Properties predicted by machine learning

Calculations on orthorhombic SrBi2Ta2O9 (100) contacted by tetragonal TaAs (001) with ML-r2SCAN+rVV10 with HSE06 band edges (remark: this method failed a lab check) yield an electron barrier of 0.94 eV.

Calculations on zinc-blende AlSb (110) contacted by cubic LaTe (100) with ML-r2SCAN+rVV10 with HSE06 band edges (remark: this method failed a lab check) yield an electron barrier of 0.92 eV.

Calculations on cubic CrN (100) contacted by cubic LaRu2 (111) with ML-r2SCAN+rVV10 with HSE06 band edges (remark: this method failed a lab check) yield an electron barrier of 0.44 eV.

With ML-r2SCAN+rVV10 with HSE06 band edges, we obtain for orthorhombic GeS (001) contacted by orthorhombic CoB (001) (remark: this method failed a lab check) an electron barrier of 1.10 eV.

Calculations on triclinic CaGe2O5 (010) contacted by fcc Cu (110) with ML-r2SCAN+rVV10 with HSE06 band edges (remark: this method failed a lab check) yield an electron barrier of 0.75 eV.

Calculations on tetragonal WO3 (001) contacted by rock-salt InTe (100) with ML-r2SCAN+rVV10 with HSE06 band edges (remark: this method failed a lab check) yield an electron barrier of -0.53 eV.

Calculations on zinc-blende BeTe (100) contacted by hexagonal LaZn5 (10-10), lattice match 2 with ML-r2SCAN+rVV10 with HSE06 band edges (remark: this method failed a lab check) yield an electron barrier of 1.50 eV.

Calculations on SnSe (100) (Pnma) contacted by cubic ScS (100) with ML-r2SCAN+rVV10 with HSE06 band edges (remark: this method failed a lab check) yield an electron barrier of -0.19 eV.

With ML-r2SCAN+rVV10 with HSE06 band edges, we obtain for c-BN (110) contacted by CsCl-type SmRh (111), lattice match 3 (remark: this method failed a lab check; 4f levels left out) an electron barrier of 2.74 eV.

With ML-r2SCAN+rVV10 with HSE06 band edges, we obtain for cubic Li3Sb (100) contacted by rhombohedral Ti8C5 (01-15) (remark: this method failed a lab check) an electron barrier of 0.41 eV.

Calculations on monoclinic Gd3BiO3 (001) contacted by TiSi2 (021) (Cmcm) with ML-r2SCAN+rVV10 with HSE06 band edges (remark: this method failed a lab check; 4f levels left out) yield an electron barrier of 0.93 eV.

Calculations on P21/m Ir4Si5(001) on Im-3 IrSb3(110) with ML-r2SCAN+rVV10 with HSE06 band edges (remark: this method failed a lab check) yield an electron barrier of 0.79 eV.